Estimated by a model fitted to DFT

estimated r²SCAN+rVV10 run on TaRu(110)/PdCoO₂(011̄2) finished: work of separation = 3.8 J/m²
estimated r²SCAN+rVV10 run on Ti₂GaN(0001)/TaRu(110) finished: work of separation = 5.3 J/m²
estimated r²SCAN+rVV10 run on Ru₂B₃(101̄2)/LaMg(100) finished: work of separation = 3.6 J/m²
estimated r²SCAN+rVV10 run on Sm(0001)/Ru₇B₃(101̄0) finished: work of separation = 4.3 J/m²
estimated r²SCAN+rVV10 run on Pm-3m Ba3SnO(100) on Cmcm NaAlF4(010) (remark: this method failed a lab check: work of separation) finished: work of separation = 0.6 J/m²
estimated r²SCAN+rVV10 run on Ru(101̄1)/NbAu₂(112̄0) finished: work of separation = 4.7 J/m²
estimated r²SCAN+rVV10 run on Co₂FeAl(110)/HfGeTe₄(010) (remark: this method failed a lab check: work of separation) finished: work of separation = 1 J/m²
estimated r²SCAN+rVV10 run on RuAl(110)/GaAs(110) (remark: this method failed a lab check: work of separation) finished: work of separation = 2.2 J/m²